Rough figures, taken from calculations and perturbed at random

alpha-gallium nitride, F_i–As_N center by approximate HSE06 (remark: As_N–F_i can rearrange into a lower defect; the host may rearrange around As_N–F_i(+3); F_i can rearrange into a lower defect) → complex binding energy (As_N^{+} + F_i^{+} + h⁺ -> (As_N-F_i)^{3+}, positive if bound) 2.82 eV
IGZO (space group #10), F_i–N_O center, an ordered alloy by approximate HSE06 (remark: N_O–F_i(+1) can rearrange into a lower defect; the host may rearrange around N_O–F_i(+1); N_O–F_i can rearrange into a lower defect; the host may rearrange around N_O(+2); F_i can rearrange into a lower defect) → complex binding energy (N_O^{2+} + F_i^{-} -> (N_O-F_i)^{+}, positive if bound) 2.05 eV
zircon-type hafnium silicate, H_i–Si_Hf center by approximate HSE06 → complex binding energy (Si_Hf^{+} + H_i^{+} -> (Si_Hf-H_i)^{2+}, positive if bound) 1.02 eV
monoclinic ZrO2 (space group P21/c), Nb on Zr's site next to Sr on Zr's site by approximate HSE06 (remark: the host may rearrange around Nb_Zr–Sr_Zr(+2); a lower state of Nb_Zr–Sr_Zr(+2) may be missing; the host may rearrange around Sr_Zr(+2)) → complex binding energy (Fermi level at the host's own trapped hole's level, positive if bound) 0.07 eV
2H-molybdenum disulfide (space group #194), V_Mo–O_S center by approximate HSE06 → complex binding energy (O_S^{0} + V_Mo^{2-} -> (O_S-V_Mo)^{2-}, positive if bound) 0.4 eV
zinc-blende gallium arsenide, In_Ga–C_As center by approximate HSE06 → complex binding energy (C_As^{-} + In_Ga^{0} -> (C_As-In_Ga)^{-}, positive if bound) 0.23 eV
ferroelectric orthorhombic hafnium oxide, H_i–N_O center by approximate HSE06 → complex binding energy (N_O^{-} + H_i^{-} -> (N_O-H_i)^{2-}, positive if bound) -0.12 eV
wurtzite AlN (space group P63mc), vacancy of Al next to interstitial H by approximate HSE06 (remark: v_Al can rearrange into a lower defect) → complex binding energy (V_Al^{2-} + H_i^{+} -> (V_Al-H_i)^{-}, positive if bound) 3.86 eV